Estimated by a model fitted to DFT

## zinc-blende GaAs, 1NN complex of one H atom in an interstitial position with a single Zr atom replacing Ga
ML-estimated HSE06 results
association energy for Zr_Ga(+1) + H_i(-1) → Zr_Ga–H_i(0): 0.86 eV

## alpha-GaN, one H atom in an interstitial position in the first coordination shell of the Cu-on-Ga substitution
ML-HSE06 results
charge-conserving binding energy for Cu_Ga(-2) + H_i(+1) → Cu_Ga–H_i(-1): 2.21 eV